At the ML-r2SCAN+rVV10 level, Sn<sub>2</sub>Al<sub>3</sub> intermetallic (P4/mmm) shows a predicted electronic band gap of 0.00 eV.
According to ML-r2SCAN meta-GGA, VPd<sub>15</sub>Sn<sub>4</sub> intermetallic (P4/mmm) has a predicted electronic band gap of 0.00 eV.
At the ML-r2SCAN meta-GGA level, W<sub>3</sub>Ir<sub>2</sub>Mo<sub>3</sub>V<sub>4</sub>Ti<sub>2</sub> (P4mm) shows a predicted electronic band gap of 0.00 eV.
At the ML-r2SCAN meta-GGA level, CoRh6Au (P4/mmm) shows a predicted electronic band gap of 0.00 eV.
According to ML-r2SCAN+U+rVV10, Ag3BeBr2Cl6 (P3m1) has a predicted electronic band gap of 0.00 eV.
At the ML-r2SCAN meta-GGA level, Sr<sub>21</sub>Ca<sub>6</sub>Pu<sub>2</sub>Cu<sub>3</sub> intermetallic (R-3m) shows a predicted electronic band gap of 0.00 eV.
At the ML-r2SCAN+rVV10 level, ordered HgI<sub>1.5</sub>Cl<sub>0.5</sub> (P-1) shows a predicted electronic band gap of 2.10 eV.
At the ML-r2SCAN+rVV10 level, strontium gallium niobium oxide (SrGaNbO<sub>5</sub>) (C2/c) shows a predicted electronic band gap of 3.54 eV.